MgZn3S4 (space group I-42m), Dy on Zn's site
functional: ML-r2SCAN with HSE06 band edges
remark: further charges may be stable; 4f levels left out
acceptor ionization energy (0/−): 3.5 eV

MgS3Zn2 (space group Fdd2), N on the S site
functional: ML-r2SCAN with HSE06 band edges
remark: further charges may be stable
acceptor ionization energy (0/−): 0.7 eV

ordered AgAlTe1.5Se0.5 (space group C2), Al vacancy
functional: ML-HSE06 hybrid DFT
remark: further charges may be stable
acceptor ionization energy (0/−): 0.5 eV

TiZrO4 (space group Cmmm), Al on Ti's site
functional: ML-DD-RSH-CAM
remark: further charges may be stable
acceptor ionization energy (0/−): 1.2 eV